A fitted model's guesses for possibly hypothetical materials (not simulated directly).

With ML-DFT-r2SCAN, we obtain for orthorhombic MoNiPt in Imm2, no. 44 a G-modulus of 121 GPa. With ML-DFT-PBEsol, we obtain for HfRu8Si7 in R-3m a G-modulus of 111 GPa. With ML-r2SCAN+rVV10, we obtain for cubic CeLu<sub>2</sub>MgZr<sub>9</sub>Ga<sub>2</sub> in F-43m, no. 216 a G-modulus of 40.2 GPa. With ML-DFT-r2SCAN, we obtain for monoclinic SrPtBi in P2<sub>1</sub>/m, no. 11 a G-modulus of 23.9 GPa. With ML-r2SCAN+rVV10, we obtain for Ti2CuIn in I4/mmm a G-modulus of 58 GPa. Calculations on La8Ga35Co14Pd2 in P4/mmm with ML-DFT-r2SCAN yield a G-modulus of 58 GPa. Calculations on tetragonal AgTi<sub>3</sub>S<sub>2</sub> in I4mm, no. 107 with ML-DFT-r2SCAN yield a G-modulus of 53 GPa. Calculations on orthorhombic RbNaMo<sub>3</sub>O<sub>10</sub> in Pnma, no. 62 with ML-DFT-r2SCAN yield a G-modulus of 20.6 GPa. With ML-DFT-r2SCAN, we obtain for cubic NiCu<sub>3</sub> in Pm-3n, no. 223 a G-modulus of 62 GPa. Calculations on trigonal CaNi<sub>4</sub>Au<sub>8</sub> in P-3m1, no. 164 with ML-DFT-r2SCAN yield a G-modulus of 34.4 GPa. With ML-DFT-r2SCAN, we obtain for orthorhombic OsRh<sub>2</sub>Ir<sub>3</sub> in Cmmm, no. 65 a G-modulus of 223 GPa. Calculations on monoclinic Ac<sub>5</sub>Sb<sub>4</sub>F<sub>3</sub> in C2, no. 5 with ML-r2SCAN+rVV10 yield a G-modulus of 32.1 GPa. Calculations on trigonal LaZnSbS in P3m1, no. 156 with ML-r2SCAN+rVV10 yield a G-modulus of 24.1 GPa. With ML-DFT-r2SCAN, we obtain for tetragonal W<sub>2</sub>Tc<sub>6</sub>ZnSi<sub>15</sub> in I4mm, no. 107 a G-modulus of 175 GPa. With ML-r2SCAN+rVV10, we obtain for NaPrTe2 in I41/amd a G-modulus of 21.3 GPa. With ML-DFT-r2SCAN, we obtain for cubic TiNb<sub>2</sub>Mo in F-43m, no. 216 a G-modulus of 30.1 GPa.